Output of a DFT surrogate for materials that may not exist (not first-principles results)

Mn3O8Zn2 (space group C2/m, no. 12), at 300 K
functional: ML-r2SCAN+U
isotopically pure lattice thermal conductivity: 13.6 W/(m K)